Estimated by a model fitted to DFT

Fm-3m YSe(100) on Pnma ZrPtGe(001) was studied in surrogate r2SCAN+rVV10, where its work of separation equals 2.12 J/m². CoSn₂(101) (I4/mcm) grown on TaO₂(100) (P4₂/mnm) was studied in surrogate r2SCAN+rVV10, where its work of separation equals 0.87 J/m².